Estimates, from a fitted model

ML-estimated volume per atom [Å³]:
ScCaNaF6: 12.98
K3B12H12In0.25I0.75 (No. 166): 12.21
Hf0.99Fe0.01Se2: 24.9
CaSbGe5: 22.9
Ba0.3Sr0.7Cu2N2: 14.71
GaK3As3O9: 15.92
Ni6Li5KP8Se29: 23.3
AsPtC3Br2O9: 16.79
YVS6Te: 22.6
Be5Er: 11.48
Cu2LiP: 13.08
Cs4Ge5O12: 19.05
YCuAs: 18.85
Zn7Te6: 27.9
VC6BrH4O: 12.87
Co3V2CaH2O10: 11.07
EuCdSn: 27.9
Sm0.6Nd0.4ScO3: 12.90
Al7Ce3As4: 22.0
LiBiBe: 18.60
MoCoH2SiO7: 11.09
Zn0.28In2Cu0.72O4: 12.21
Ba3Ta2O2(PO4)4: 14.70
KScBr4: 33.0